Formula & Space group & Theory & K [GPa] \\
\hline
Cd$_4$Ta$_3$SbO$_{14}$ & R-3m, No. 166 & ML-DFT-r2SCAN & 179 \\